Machine-learning estimates, not calculations

* 4H-SiC (space group P63mc, no. 186), defect pair of a Cl atom occupying a C lattice site and a Ti atom occupying a Si lattice site (Cl_C–Ti_Si): ML-HSE06 hybrid DFT binding energy (positive if they attract) (Cl_C(+3) + Ti_Si(0) → Cl_C–Ti_Si(+3)) 0.95 eV
* GaN, defect pair of a C atom occupying a N lattice site and a Hf atom occupying a Ga lattice site (C_N–Hf_Ga): ML-predicted HSE06 hybrid DFT binding energy (positive if they attract) (Fermi level at the conduction band's bottom) 0.5 eV
* o-HfO2 (space group Pca21, no. 29), defect pair of a Sr atom occupying a Hf lattice site and interstitial F (Sr_Hf–F_i): estimated HSE06 hybrid DFT binding energy (positive if they attract) (between neutral defects) 1.5 eV
* corundum (Al2O3), defect pair of a Cl atom occupying an O lattice site and the O self-interstitial (Cl_O–O_i): ML-estimated HSE06 hybrid DFT binding energy (positive if they attract) (between neutral defects) 4.41 eV